Machine-learning estimates, not calculations

ML-r2SCAN+rVV10 predicts that F-43m ZnS(110) on Pm-3m RbCaF3(110) has a work of separation of 0.72 J/m².
ML-r2SCAN+rVV10 predicts that the P6₃/mmc Zn (0001)/Fm3̄m GeTe (100) interface (remark: this method failed a lab check: work of separation) has a work of separation of 0.67 J/m².
ML-r2SCAN+rVV10 gives the Fm3̄m NiSi₂ (111)/P2₁/m Nb₂Se₃ (101̄) interface a work of separation of 0.72 J/m².
ML-r2SCAN+rVV10 predicts that the I4/mcm Cr₅B₃ (001)/Fd3̄m LuIr₂ (100) interface has a work of separation of 5.18 J/m².
ML-r2SCAN+rVV10 predicts that the F4̄3m BeTe (111)A/Fm3̄m Be₂C (111) interface has a work of separation of 0.54 J/m².
ML-r2SCAN+rVV10 gives the Pbam Ti₉Se₂ (100)/Pnma LaBO₃ (101) interface (remark: this method failed a lab check: work of separation) a work of separation of 1.34 J/m².
ML-r2SCAN+rVV10 gives the Fm3̄m Rh (110)/R3̄m NaTmS₂ (101̄4) interface (remark: this method failed a lab check: work of separation) a work of separation of 2.12 J/m².
ML-r2SCAN+rVV10 gives a Cu (001)/scheelite-structured BaWO₄ (001) stack (remark: this method failed a lab check: a work of adhesion's change between two substrates) a work of separation of 0.72 J/m².
ML-r2SCAN+rVV10 gives Pnma ZrGe(110) on R-3m B(11-20) (remark: this method failed a lab check: work of separation) a work of separation of 2.59 J/m².
ML-r2SCAN+rVV10 gives the Pnma Ni₂Si (001)/Cmcm ScGe (010) interface a work of separation of 3.1 J/m².
ML-r2SCAN+rVV10 predicts that the R3̄m Pt₃Te₄ (0001)/Fm3̄m Pt (111) interface has a work of separation of 1.98 J/m².
ML-r2SCAN+rVV10 gives P6/mmm YCu5(0001) on Cmcm CaTi2O4(001) a work of separation of 2.04 J/m².
ML-r2SCAN+rVV10 predicts that the Pnma Pt₂Ge₃ (100)/Pnma ZrGe (001) interface has a work of separation of 2.63 J/m².
ML-r2SCAN+rVV10 gives the P3̄m1 Ag₂F (101̄0)/I4̄2m Cu₂CdGeSe₄ (103) interface (remark: this method failed a lab check: work of separation) a work of separation of 0.79 J/m².
ML-r2SCAN+rVV10 gives the P4₂/mnm IrO₂ (101)/P4/mmm FeNi (001) interface a work of separation of 4.7 J/m².
ML-r2SCAN+rVV10 gives Cmcm HfSi2(021) on Pm-3m FeCo(110) a work of separation of 3.92 J/m².